Estimated by a model fitted to DFT

Compound & Symmetry & System & Method & Result \\
\hline
zincite (zinc oxide) & - & Cu$_{Zn}$-Mn$_{Zn}$ complex & estimated HSE06 & pair binding energy for (Cu$_{Zn}$-Mn$_{Zn}$)$^{2+}$ formed from Cu$_{Zn}^{0}$ + Mn$_{Zn}^{2+}$ (positive = bound) 0.27 eV \\
bixbyite In2O3 & Ia-3 & Ba on In's site next to Ga on In's site & ML-predicted HSE06 & pair binding energy for (Ba$_{In}$-Ga$_{In}$)$^{+}$ formed from Ba$_{In}^{+}$ + Ga$_{In}^{0}$ (positive = bound) 0.72 eV \\